* amorphous Si33S36Se31: ML-r²SCAN with HSE06's shift (remark: a learned potential made the glass; this method failed a lab check) predicted Tauc gap 2.94 eV
* amorphous 53.8B<sub>2</sub>O<sub>3</sub>-29.2ZnO-16.9MgO (mol%): ML-r²SCAN with HSE06's shift (remark: a learned potential made the glass; this method failed a lab check) predicted Tauc gap 5.70 eV
* amorphous 75.4Ta<sub>2</sub>O<sub>5</sub>-24.6SiO<sub>2</sub> (mol%): ML-r²SCAN with HSE06's shift (remark: a learned potential made the glass; this method failed a lab check) predicted Tauc gap 4.76 eV
* a-Lu<sub>0.93</sub>Zr<sub>0.07</sub>O<sub>0.405</sub>N<sub>0.753</sub>: ML-r²SCAN with HSE06's shift (remark: a learned potential made the glass; this method failed a lab check) predicted Tauc gap 2.86 eV
* amorphous As39Se58S3: ML-r²SCAN with HSE06's shift (remark: a learned potential made the glass; this method failed a lab check) predicted Tauc gap 1.57 eV
* a-In<sub>7</sub>Se<sub>83</sub>S<sub>10</sub>: ML-r²SCAN with HSE06's shift (remark: a learned potential made the glass; this method failed a lab check) predicted Tauc gap 1.37 eV
* a-Sb<sub>26</sub>As<sub>21</sub>Se<sub>38</sub>Te<sub>15</sub>: ML-r²SCAN with HSE06's shift (remark: a learned potential made the glass; this method failed a lab check) predicted Tauc gap 1.04 eV
* amorphous Mo oxynitride with 40% N: ML-r²SCAN with HSE06's shift (remark: a learned potential made the glass; this method failed a lab check) predicted Tauc gap 2.93 eV
* amorphous Ta62Al22Hf16 oxide: ML-r²SCAN with HSE06's shift (remark: a learned potential made the glass; this method failed a lab check) predicted Tauc gap 4.81 eV
* amorphous 75HfO<sub>2</sub>-16.2Al<sub>2</sub>O<sub>3</sub>-8.8B<sub>2</sub>O<sub>3</sub> (mol%): ML-r²SCAN with HSE06's shift (remark: a learned potential made the glass; this method failed a lab check) predicted Tauc gap 5.68 eV
* amorphous Zr43Hf35La22 oxide: ML-r²SCAN with HSE06's shift (remark: a learned potential made the glass; this method failed a lab check) predicted Tauc gap 5.26 eV
* amorphous Al38Si37Ca25 oxide: ML-r²SCAN with HSE06's shift (remark: a learned potential made the glass; this method failed a lab check) predicted Tauc gap 6.27 eV
* a-Si<sub>0.85</sub>Ba<sub>0.08</sub>Zr<sub>0.07</sub>O<sub>0.824</sub>N<sub>0.731</sub>: ML-r²SCAN with HSE06's shift (remark: a learned potential made the glass; this method failed a lab check) predicted Tauc gap 4.00 eV
* amorphous 65SnO<sub>2</sub>-23SiO<sub>2</sub>-12ZnO (mol%): ML-r²SCAN with HSE06's shift (remark: a learned potential made the glass; this method failed a lab check) predicted Tauc gap 2.75 eV
* a-Zn<sub>0.79</sub>Ta<sub>0.14</sub>P<sub>0.07</sub>O<sub>1.127</sub>N<sub>0.125</sub>: ML-r²SCAN with HSE06's shift (remark: a learned potential made the glass; this method failed a lab check) predicted Tauc gap 3.16 eV
* amorphous 68.1Bi<sub>2</sub>O<sub>3</sub>-31.9SiO<sub>2</sub> (mol%): ML-r²SCAN with HSE06's shift (remark: a learned potential made the glass; this method failed a lab check) predicted Tauc gap 3.38 eV
* amorphous Hf48La26Al16Zr10 oxide: ML-r²SCAN with HSE06's shift (remark: a learned potential made the glass; this method failed a lab check) predicted Tauc gap 5.49 eV
* amorphous 75HfO<sub>2</sub>-25Al<sub>2</sub>O<sub>3</sub> (mol%): ML-r²SCAN with HSE06's shift (remark: a learned potential made the glass; this method failed a lab check) predicted Tauc gap 5.68 eV
* a-Nb<sub>0.67</sub>Si<sub>0.18</sub>B<sub>0.15</sub>O<sub>1.3</sub>N<sub>0.64</sub>: ML-r²SCAN with HSE06's shift (remark: a learned potential made the glass; this method failed a lab check) predicted Tauc gap 3.26 eV
* amorphous B95Y5 oxide: ML-r²SCAN with HSE06's shift (remark: a learned potential made the glass; this method failed a lab check) predicted Tauc gap 7.50 eV
* amorphous 39.8Al<sub>2</sub>O<sub>3</sub>-22.8B<sub>2</sub>O<sub>3</sub>-27.6CaO-9.8SiO<sub>2</sub> (mol%): ML-r²SCAN with HSE06's shift (remark: a learned potential made the glass; this method failed a lab check) predicted Tauc gap 6.33 eV
* a-Si<sub>0.84</sub>Al<sub>0.16</sub>O<sub>0.768</sub>N<sub>0.768</sub>: ML-r²SCAN with HSE06's shift (remark: a learned potential made the glass; this method failed a lab check) predicted Tauc gap 5.21 eV
* amorphous Ge17Sn18Se65: ML-r²SCAN with HSE06's shift (remark: a learned potential made the glass; this method failed a lab check) predicted Tauc gap 1.22 eV
* amorphous 94.2ZrO<sub>2</sub>-3.2Y<sub>2</sub>O<sub>3</sub>-2.6K<sub>2</sub>O (mol%): ML-r²SCAN with HSE06's shift (remark: a learned potential made the glass; this method failed a lab check) predicted Tauc gap 5.12 eV